Neither calculated nor measured, every value below is a machine-learned model's estimate of what the named method would find. Some random noise has been added.

For In (101) bonded to rock salt-structured TaN (110) with 11.9 atoms/nm² of zirconium in between (remark: this method has passed no lab check, and failed one on pairs that react), the relaxed adhesion energy (work per area to split the interface, minimized over which surface keeps the impurity) expected from ML-r2SCAN+rVV10 is 2.9 J m⁻².
The interfacial work of separation obtained with ML-r2SCAN+rVV10 for tetragonal zirconia-structured ZrO$_2$ (001) coated with In (101), with boron at a dose of 4.8e14 cm^-2 at the boundary (remark: this method failed a lab check: a work of adhesion's change between two substrates) is 0.31 J m⁻².
Turning to the Ta (110)/corundum-structured Al$_2$O$_3$ (11$\bar{2}$0) interface with 9.8e14 atoms/cm² of silicon (remark: this method failed a lab check: a work of adhesion's change between two substrates), the ML-r2SCAN+rVV10 work of separation (relaxed, with the impurity staying on whichever surface gives the lower energy) amounts to 1.22 J m⁻².
The ML-r2SCAN+rVV10 value of the work of adhesion (energy per area to part the interface into relaxed surfaces, leaving the impurity where the energy is lower) for the Ni (111)/N-terminated Ta$_2$N (11$\bar{2}$1) boundary decorated with 3.9 titanium atoms per square nanometre (remark: this method has passed no lab check, and failed one on pairs that react) is 2.7 J m⁻².
